ML estimates for real and hypothetical materials (not first-principles results):

BaHf2Ta2Bi2O13 [Cmc2_1, No. 36]
functional: ML-r²SCAN and r²SCAN+rVV10
electronic permittivity: 4.94

Zr3BN5 [Pnma]
functional: ML-r²SCAN
electronic permittivity by r2SCAN: 8.6

Na2Yb(CO3)2F [C2/c, No. 15]
functional: ML-HSE06
electronic permittivity: 2.43

Ge2S3 [P6_3/mmc, No. 194]
functional: ML-r²SCAN and r²SCAN+rVV10
electronic permittivity: 6.90

Ba2LaAlS5 [P-1, No. 2]
functional: ML-HSE06
electronic permittivity: 4.69

FeV2O6 [C2/c, No. 15]
functional: ML-HSE06, on the structure from r²SCAN+U
electronic permittivity: 4.33

Cs2Ti6TeO16 [C2/m, No. 12]
functional: ML-r²SCAN
electronic permittivity: 4.19

NaGdTiO4 [Pbcm, No. 57]
functional: ML-HSE06
electronic permittivity: 3.90

HgZnAsBr [Pna2_1, No. 33]
functional: ML-r²SCAN and r²SCAN+rVV10
electronic permittivity: 6.27

BaLi2Be2B2O7 [C2/c]
functional: ML-HSE06
electronic permittivity: 2.80

AgInSi2O6 [P4_2/m, No. 84]
functional: ML-r²SCAN
electronic permittivity by r2SCAN: 3.08

Si3P4 [P-43m, No. 215]
functional: ML-r²SCAN
electronic permittivity by r2SCAN: 11.9

ZrTa(PO4)3 [R3c]
functional: ML-r²SCAN
electronic permittivity: 2.95

Na2GdTaP2WS10 [Pmmn, No. 59]
functional: ML-r²SCAN and r²SCAN+rVV10
electronic permittivity: 6.09

CuCaLaBiO6 [P21]
functional: ML-r²SCANh
electronic permittivity: 5.23

HfSi2O6 [C2, No. 5]
functional: ML-r²SCAN
electronic permittivity: 2.53